ML-r²SCAN+rVV10 gives RbIn3Al4Se8 (space group P1) a bulk modulus of 25.1 GPa.
ML-r²SCAN+rVV10 gives double-layer YBr<sub>2</sub> (remark: this method failed a lab check) a W<sub>sep</sub> of 0.195 J m⁻².
ML-RPBE gives the (010) surface of K3MgTe3 (space group C2/c) a hydrogen adsorption energy calculated with the RPBE functional of 0.58 eV.
an ML model of a dielectric-dependent hybrid + spin-orbit coupling gives a β-Ga<sub>1.5</sub>In<sub>0.5</sub>O<sub>3</sub>/β-Al<sub>0.5</sub>In<sub>0.25</sub>Ga<sub>1.25</sub>O<sub>3</sub> heterostructure on a (010) β-Ga<sub>2</sub>O<sub>3</sub> substrate (remark: this method failed a lab check) a CBO (β-Al<sub>0.5</sub>In<sub>0.25</sub>Ga<sub>1.25</sub>O<sub>3</sub> relative to β-In<sub>0.5</sub>Ga<sub>1.5</sub>O<sub>3</sub>) of 0.73 eV.
ML-r²SCAN+rVV10 on a learned potential's paths gives H vacancy hopping in cubic H (space group #225) (path: the easiest) an E<sub>mig</sub> of 0.52 eV.
ML-r²SCAN+U gives trigonal FeAcGe<sub>2</sub>O<sub>7</sub> (space group #152) an estimated bandgap energy of 2.97 eV.
ML-r²SCAN+U+rVV10 predicts that trigonal Co<sub>3</sub>ZnMg<sub>6</sub>Ba<sub>2</sub>Br<sub>24</sub> (space group #162) has a conduction-band effective mass of 38 mₑ.
ML-r²SCAN with HSE06's shift predicts that a-Sb<sub>43</sub>As<sub>11</sub>Se<sub>46</sub> (remark: a learned potential made the glass; this method failed a lab check) has an estimated optical band gap E<sub>g</sub> from the Tauc plot of 0.91 eV.
ML-r²SCAN gives the rhombohedral Gd<sub>2</sub>HfC<sub>2</sub>(0001) surface (space group #166) an E<sub>vac</sub> − E<sub>F</sub> of 3.71 eV.
ML-r²SCAN+rVV10 predicts that monoclinic Sn<sub>9</sub>NiTeSe<sub>6</sub>S<sub>12</sub> (space group #4) has a hole effective mass of 1.87 mₑ.
ML-r²SCAN predicts that monoclinic GaAu<sub>2</sub> (space group #11) has an intraband plasma frequency of 6.29 eV.
ML-r²SCAN+rVV10 with HSE06 band edges predicts that PtCoO<sub>2</sub>(0001) on hexagonal GaN(0001)A (remark: this method failed a lab check) has a Schottky barrier height for electrons of 1.70 eV.
ML-r²SCAN+U predicts that cubic V<sub>5</sub>AlB<sub>8</sub>IO<sub>18</sub> (space group #219) has a hole effective mass of 31.3 mₑ.
ML-r²SCAN+rVV10 gives the spinel-type ZnGa<sub>2</sub>O<sub>4</sub>(001)–Os(0001) interface (remark: this method failed a lab check) an ideal work of separation of 1.40 J m⁻².
ML-r²SCAN gives tetragonal TiCaN<sub>2</sub> (space group #129) an ε<sub>s</sub> of 27.9.
ML-r²SCAN predicts that Cu and Ga on each other's sites in Y4Ga6CuAg6 (space group C2) (charge: 0) has an energy cost of swapping two nearby atoms of 0.01 eV.
ML-r²SCAN+rVV10 gives monoclinic Os<sub>4</sub>OTe<sub>9</sub>P<sub>4</sub> (space group #15) an estimated bandgap energy of 0.19 eV.
ML-r²SCAN+rVV10 with HSE06 band edges predicts that the PtO<sub>2</sub>(010)/TiO<sub>2</sub>(110) [P4<sub>2</sub>/mnm] heterojunction has a VBO (PtO<sub>2</sub> relative to TiO<sub>2</sub>) of 0.73 eV.
ML-r²SCAN+rVV10 gives BaIrBiSb (space group Cmcm) an estimated bandgap energy of 0.00 eV.
ML-r²SCAN gives a-SiO<sub>2</sub>/(Th,V)O<sub>x</sub>/a-HfO<sub>2</sub> (Th:V = 75:25 in the interlayer) (remark: a learned potential made the glass; this method failed a lab check; the HfO2 is largely crystalline) a threshold voltage shift ΔV<sub>th</sub> of -0.324 V.
ML-RPBE gives Rh2Al2Bi(101) (space group I4/mmm, no. 139) a sulfur adsorption energy calculated with the RPBE functional of -1.11 eV.
ML-HSE06, on the structure from r²SCAN+U gives Be3MgV4O14 (space group Cc) an electronic dielectric constant of 3.23.
ML-RPBE predicts that the (111) surface of Na2Pt3P (space group P4332) has a RPBE adsorption energy of OH of -0.70 eV.
ML-r²SCAN+rVV10 gives monoclinic La<sub>3</sub>SbAs<sub>2</sub> (space group #11) a ΔE<sub>f</sub> of -1.68 eV/atom.
ML-r²SCAN+rVV10 predicts that amorphous 79.2ZnO–16.7TeO<sub>2</sub>–4.2Nb<sub>2</sub>O<sub>5</sub> (mol%) (remark: a learned potential made the glass) has a formation energy relative to the pure elements of -1.69 eV/atom.
ML-r²SCAN gives orthorhombic AmRbO<sub>3</sub> (space group #31) a ΔE<sub>f</sub> of -2.40 eV/atom.
an ML model of the study of adsorption in HSE06+D4 (starting from r²SCAN's structures) gives the (10-13) surface of Ti2AlAs (space group P63/mmc) a ΔE_H* (HSE06+D4) of -1.21 eV.
ML-HSE gives the (100) surface of LiZnVO4 (space group Pnma) (from the bulk band edges) a valence band maximum below the vacuum level of 7.42 eV.
ML-HSE predicts that the triclinic Y<sub>2</sub>Ca<sub>2</sub>O<sub>5</sub>(11-1) surface (space group #2) (from the bulk band edges) has a valence band maximum below the vacuum level of 5.62 eV.
ML-r²SCAN with HSE06 band edges predicts that NbCrN on CdTe(001) (remark: this method failed a lab check) has a Schottky barrier height for electrons of 0.35 eV.
ML-r²SCAN gives orthorhombic NiZr<sub>6</sub>Si<sub>2</sub> (space group #59) an intraband plasma frequency of 2.38 eV.
ML-r²SCAN+rVV10 gives the tetragonal Pm<sub>6</sub>KO<sub>2</sub>N<sub>5</sub>(001) surface (space group #115) (remark: 4f levels left out) a valence band maximum below the vacuum level of 1.34 eV.